# Values estimated by a neural network for real and hypothetical materials

compound  symmetry  case  method  result
Ag3PSe4  P-1  at 300 K  ML-r²SCAN+rVV10  isotopically pure lattice thermal conductivity 0.35 W/(m K)
CaHgO2  R-3m, #166  300 K  ML-r²SCAN  isotopically pure lattice thermal conductivity 16.7 W/(m K)
IrNaH2Cl8  C2/m, #12  temperature: 300  ML-r²SCAN+rVV10  mean lattice thermal conductivity with one isotope of each element at 300 K by the Boltzmann equation in r2SCAN 0.86 W/(m K)
Si20S39  P1, #1  -  ML-r²SCAN+rVV10  mean lattice thermal conductivity with one isotope of each element at 300 K by the Boltzmann equation in r2SCAN 3.4 W/(m K)
K2CaH4F8  P4/nnc, #126  temperature: 300  ML-r²SCAN  mean lattice thermal conductivity with one isotope of each element at 300 K by the Boltzmann equation in r2SCAN 1.47 W/(m K)
ordered Mg0.5Cd0.5Te  Pmc2_1, #26  temperature: 300  ML-r²SCAN+rVV10  mean lattice thermal conductivity with one isotope of each element at 300 K by the Boltzmann equation in r2SCAN 4.3 W/(m K)
PtSrLi2O4  Cmc2_1, #36  300 K  ML-r²SCAN  isotopically pure lattice thermal conductivity 6.4 W/(m K)
YPtAsO6  P312  -  ML-r²SCAN  mean lattice thermal conductivity with one isotope of each element at 300 K by the Boltzmann equation in r2SCAN 16.0 W/(m K)
ErTeI  Pm-3m, #221  300 K  ML-r²SCAN+rVV10  isotopically pure lattice thermal conductivity 1.59 W/(m K)
Y(SeH)Se  Pmn21  at 300 K  ML-r²SCAN  isotopically pure lattice thermal conductivity 3.01 W/(m K)
VAlBa3Te7  P6_3, #173  300 K  ML-r²SCAN+rVV10  isotopically pure lattice thermal conductivity 0.62 W/(m K)
Ag2Al2Rb3FrF12  P2, #3  300 K  ML-r²SCAN  isotopically pure lattice thermal conductivity 0.64 W/(m K)
BiCr3Ga4O12  P-1, #2  300 K  ML-r²SCAN+U  isotopically pure lattice thermal conductivity 8.1 W/(m K)
RhBiSe  P2_13, #198  300 K  ML-r²SCAN  isotopically pure lattice thermal conductivity 11.5 W/(m K)
GeTa4O12  I-4, #82  temperature: 300  ML-r²SCAN  mean lattice thermal conductivity with one isotope of each element at 300 K by the Boltzmann equation in r2SCAN 4.8 W/(m K)
Bi3SbS6  Pmc2_1, #26  300 K  ML-r²SCAN+rVV10  isotopically pure lattice thermal conductivity 0.96 W/(m K)